Estimated by a model fitted to DFT

With ML-estimated HSE06, we obtain for the P-Cu pair (P$_\text{B}$–Cu$_\text{i}$) in c-boron nitride an E$_{bind}$ (positive if bound) for (P$_\text{B}$–Cu$_\text{i}$) (q = +3) from P$_\text{B}$ (q = +2) + Cu$_\text{i}$ (q = +1) of -1.38 eV.

With estimated HSE06, we obtain for the C-C pair (C$_\text{Te}$–C$_\text{Te}$) in zinc telluride (No. 216) an E$_{bind}$ (positive if bound) for (C$_\text{Te}$–C$_\text{Te}$) (q = 0) from C$_\text{Te}$ (q = 0) + C$_\text{Te}$ (q = 0) of 0.83 eV.

With surrogate HSE06, we obtain for the Ge-Si pair (Ge$_\text{Cu}$–Si$_\text{Cu}$) in cuprite (red copper oxide) an E$_{bind}$ (positive if bound) for (Ge$_\text{Cu}$–Si$_\text{Cu}$) (q = +2) from Ge$_\text{Cu}$ (q = +1) + Si$_\text{Cu}$ (q = +1) of -0.41 eV.

With estimated HSE06, we obtain for the Lu-Sn pair (Lu$_\text{In}$–Sn$_\text{In}$) in zinc blende indium monophosphide (No. 216) an E$_{bind}$ (positive if bound) for (Lu$_\text{In}$–Sn$_\text{In}$) (q = +1) from Lu$_\text{In}$ (q = 0) + Sn$_\text{In}$ (q = +1) of -0.01 eV.

With ML-predicted HSE06, we obtain for Sb on Si's site next to Zn on Si's site in zinc-blende SiGe (F-43m) (an ordered alloy) an E$_{bind}$ (positive if bound) for (Sb$_\text{Si}$–Zn$_\text{Si}$) (q = -1) from Sb$_\text{Si}$ (q = +1) + Zn$_\text{Si}$ (q = -2) of 0.58 eV.

Calculations on the Hf-Ti pair (Hf$_\text{Ga}$–Ti$_\text{Ga}$) in wurtzite gallium mononitride (No. 186) with ML-HSE06 yield an E$_{bind}$ (positive if bound) for neutral pair from neutral constituents of 0.18 eV.

Calculations on the P-Sn pair (P$_\text{Al}$–Sn$_\text{Al}$) in wurtzite aluminium nitride with ML-predicted HSE06 yield an E$_{bind}$ (positive if bound) for (P$_\text{Al}$–Sn$_\text{Al}$) (q = +1) from P$_\text{Al}$ (q = 0) + Sn$_\text{Al}$ (q = +1) of 0.71 eV.

With estimated HSE06, we obtain for the C-Ca pair (C$_\text{Hf}$–Ca$_\text{Hf}$) in monoclinic hafnium(IV) oxide (No. 14) an E$_{bind}$ (positive if bound) for neutral pair from neutral constituents of 1.67 eV.

With ML-predicted HSE06, we obtain for the C-F pair (C$_\text{i}$–F$_\text{i}$) in diamond (carbon) an E$_{bind}$ (positive if bound) for E$_{F}$ at the VBM of 3.06 eV.

With estimated HSE06, we obtain for As on O's site next to Ga on O's site in cubic Y2O3 (Ia-3) an E$_{bind}$ (positive if bound) for neutral pair from neutral constituents of 2.32 eV.

With ML-estimated HSE06, we obtain for the Al-Ga pair (Al$_\text{Sc}$–Ga$_\text{Sc}$) in cubic scandium sesquioxide (No. 206) an E$_{bind}$ (positive if bound) for neutral pair from neutral constituents of 0.15 eV.

Calculations on the Al-Ta pair (Al$_\text{W}$–Ta$_\text{W}$) in 2H-tungsten(IV) selenide with ML-estimated HSE06 yield an E$_{bind}$ (positive if bound) for (Al$_\text{W}$–Ta$_\text{W}$) (q = 0) from Al$_\text{W}$ (q = 0) + Ta$_\text{W}$ (q = -1) + h⁺ of 0.3 eV.

With surrogate HSE06, we obtain for the Sr-O pair (Sr$_\text{Hf}$–O$_\text{i}$) in hafnium zirconate (No. 7) (ordered arrangement of the alloy atoms) an E$_{bind}$ (positive if bound) for (Sr$_\text{Hf}$–O$_\text{i}$) (q = +2) from Sr$_\text{Hf}$ (q = 0) + O$_\text{i}$ (q = +2) of 1.31 eV.

With estimated HSE06, we obtain for Ti on Si's site next to interstitial Mn in Si2N2O (Cmc21) an E$_{bind}$ (positive if bound) for (Ti$_\text{Si}$–Mn$_\text{i}$) (q = +3) from Ti$_\text{Si}$ (q = 0) + Mn$_\text{i}$ (q = +3) of 0.41 eV.

With estimated HSE06, we obtain for the Al-Fe pair (Al$_\text{Ga}$–Fe$_\text{i}$) in beta-gallium sesquioxide an E$_{bind}$ (positive if bound) for (Al$_\text{Ga}$–Fe$_\text{i}$) (q = 0) from Al$_\text{Ga}$ (q = 0) + Fe$_\text{i}$ (q = 0) of 0 eV.

Calculations on Ba on Zr's site next to Cl on O's site in monoclinic ZrO2 (P21/c) with estimated HSE06 yield an E$_{bind}$ (positive if bound) for (Ba$_\text{Zr}$–Cl$_\text{O}$) (q = -1) from Ba$_\text{Zr}$ (q = -2) + Cl$_\text{O}$ (q = +1) of 1.1 eV.